Calculated results with some random noise added

zinc-blende SiGe in F-43m, single C atom replacing Si in the first coordination shell of one F atom in an interstitial position, an ordered alloy by approximate HSE06 (remark: C_Si–F_i(+1) can rearrange into a lower defect; C_Si–F_i(-1) can rearrange into a lower defect) → energy of the +1/-1 transition below the conduction band bottom 0.43 eV
beta-Ga2O3, C on O's site by approximate HSE06 → transition level below conduction band (0/-1) 0.39 eV
ferroelectric orthorhombic HfO2, N_O substitution by approximate HSE06 → E_C − ε(+3/+2) 4.77 eV